Throughout this document, values are a machine-learned model's estimates of what the named functional would produce, not calculations or measurements. Some random noise has been added.

In the estimated hybrid DFT (HSE06) description of a Te-for-O substitution next to Cr at an interstitial site (Te$_{O}$–Cr$_{i}$) in α-SnO, the complex binding energy (neutral pair from neutral constituents, positive = bound) is -0.8 eV.
The predicted pair binding energy (positive if bound) for neutral pair from neutral constituents for an iron–nitrogen defect pair (Feᵢ–Nᵢ) in rhombohedral lanthanum aluminum oxide (R-3c), using estimated hybrid DFT (HSE06), is 4.07 eV.
Evaluating the E_bind for neutral pair from neutral constituents (> 0 is attractive) for Br on S's site next to interstitial Au in 2H-MoS2 (P63/mmc) with estimated hybrid DFT (HSE06) gives 0.8 eV.
When Mn on Ga's site next to Sr on Ga's site in zinc-blende GaAs (F-43m) is treated with estimated hybrid DFT (HSE06), the E$_{b}$ (neutral pair from neutral constituents, positive means attraction) is about 1.2 eV.
Question: For a vacancy of Ga next to interstitial N in CuAu-I ordered InGaAs2 (P-4m2, an ordered alloy), what is the E_b (energy cost of separating the pair) for neutral defects in estimated hybrid DFT (HSE06)? Answer: 1.7 eV.
According to estimated hybrid DFT (HSE06), the complex binding energy (neutral pair from neutral constituents, > 0 is attractive) for a pair made of the Sc interstitial and the Pt interstitial in alpha-Al2O3 equals 3.1 eV.
In the case of a titanium–boron defect pair (Ti_Be–B_i) in bromellite (beryllium oxide), the binding energy (positive if they attract) (between neutral defects) from estimated hybrid DFT (HSE06) is 0.36 eV.
We report the estimated hybrid DFT (HSE06) E_bind (positive if bound) for neutral pair from neutral constituents for a H_i-Si_Zn pair in wurtzite zinc oxide as 0.6 eV.
Next is the (Ta_i–Ga_Ge) defect complex in quartz-type germanium dioxide, where estimated hybrid DFT (HSE06) puts the binding energy (positive if they attract) (between neutral defects) at 4.1 eV.
Q: What is the estimated hybrid DFT (HSE06) pairing energy (isolated defects minus complex) for neutral pair from neutral constituents for the (Pd_i–Sc_Si) defect complex in beta-silicon nitride? A: 3.8 eV.
When a defect pair of the vanadium interstitial and the Cr interstitial in bixbyite In2O3 is treated with estimated hybrid DFT (HSE06), the binding energy (positive if they attract) (between neutral defects) is 1.80 eV.
Q: What is the estimated hybrid DFT (HSE06) pairing energy (neutral pair from neutral constituents, positive if bound) for a Sb<sub>O</sub>-Zr<sub>i</sub> pair in rock-salt magnesium oxide? A: 7.4 eV.
The estimated hybrid DFT (HSE06) number for the association energy (neutral pair from neutral constituents, positive if bound) of silicon substituting for oxygen next to tellurium substituting for oxygen (SiO–TeO) in o-HfO2 (Pca2_1) is 0.44 eV.
Estimated hybrid DFT (HSE06) puts the binding energy (neutral pair from neutral constituents, > 0 is attractive) for Mn on Al's site next to interstitial Na in theta-Al2O3 (C2/m) at about 1.4 eV.
Estimated hybrid DFT (HSE06) | Cd on Y's site next to interstitial F in cubic Y2O3 (Ia-3) | binding energy (neutral defects, > 0 is attractive) | 0.5 eV
The estimated hybrid DFT (HSE06) data give the association energy (> 0 is attractive) for neutral pair from neutral constituents for a vacancy of Sb next to interstitial W in zinc-blende GaSb (F-43m) as 2.2 eV.
For Na on Sc's site next to Pd on Sc's site in cubic Sc2O3 (Ia-3), the binding energy of the complex (positive means attraction) for neutral pair from neutral constituents at the estimated hybrid DFT (HSE06) level of theory is 1.12 eV.
Within the estimated hybrid DFT (HSE06) approximation, the binding energy (neutral pair from neutral constituents, isolated defects minus complex) for the (Cl_Te + F_Te) complex in cubic cadmium(II) telluride takes the value 0.5 eV.
